Compound & Method & Remark & E-modulus [GPa] \\
\hline
amorphous Si-Ge-Ga-O (cation ratio Si:Ge:Ga = 63:24:13) & ML-r2SCAN+rVV10 & a learned potential made the glass & 59 \\
amorphous Te-Ge-P-S (28 at.% Ge, 23 at.% P and 17 at.% S, balance Te) & ML-r2SCAN+rVV10 & a learned potential made the glass & 26 \\
amorphous Zr43Si34Al23 oxynitride with 22% N & ML-r2SCAN+rVV10 & a learned potential made the glass & 131 \\
amorphous Sn-In-Ti-O (cation ratio Sn:In:Ti = 59:35:6) & ML-r2SCAN+rVV10 & a learned potential made the glass & 121 \\
amorphous Se-Te-Ge (23 at.% Te and 12 at.% Ge, balance Se) & ML-r2SCAN+rVV10 & a learned potential made the glass & 15 \\
amorphous Zr-Nb-Te-O (cation ratio Zr:Nb:Te = 58:33:9) & ML-r2SCAN+rVV10 & a learned potential made the glass & 105 \\
amorphous P12Ge8Te27S53 & ML-r2SCAN+rVV10 & a learned potential made the glass & 16 \\
amorphous Mg-Zn-In-O (cation ratio Mg:Zn:In = 70:19:11) & ML-r2SCAN+rVV10 & a learned potential made the glass & 117 \\
amorphous Si-Se-As (33 at.% Se and 25 at.% As, balance Si) & ML-r2SCAN+rVV10 & a learned potential made the glass & 34 \\
amorphous P-S-Te (35 at.% S and 13 at.% Te, balance P) & ML-r2SCAN+rVV10 & a learned potential made the glass & 17 \\
amorphous Se-Ge-P (27 at.% Ge and 15 at.% P, balance Se) & ML-r2SCAN+rVV10 & a learned potential made the glass & 19 \\
amorphous Te89N11 oxide & ML-r2SCAN+rVV10 & a learned potential made the glass & 45 \\
amorphous Te-As-Sn (24 at.% As and 24 at.% Sn, balance Te) & ML-r2SCAN+rVV10 & a learned potential made the glass & 23 \\
amorphous Ta50Si35Mg12Al3 oxide & ML-r2SCAN+rVV10 & a learned potential made the glass & 82 \\
amorphous C-N-Ge (27 at.% N and 23 at.% Ge, balance C, ρ = 3.053 g/cm³) & ML-r2SCAN+rVV10 & a learned potential made the glass & 344 \\
amorphous Te-Zn-Ge-O (cation ratio Te:Zn:Ge = 52:25:23) & ML-r2SCAN+rVV10 & a learned potential made the glass & 52 \\